Machine-learning estimates for real and hypothetical materials:

ML-r2SCAN meta-GGA gives Ca1 Hf1 Pt2 Ti1 (I-4m2) a density of 10 g/cm³.
ML-r2SCAN+rVV10 predicts that O5 Ti1 Tl2 (Pnma) has a density of 8.6 g/cm³.
ML-r2SCAN meta-GGA predicts that Ca1 Cr4 Cu1 Se8 (F-43m) has a density of 5.1 g/cm³.
ML-r2SCAN meta-GGA predicts that H2 Li1 N1 O3 S1 (Pca21) has a density of 2.0 g/cm³.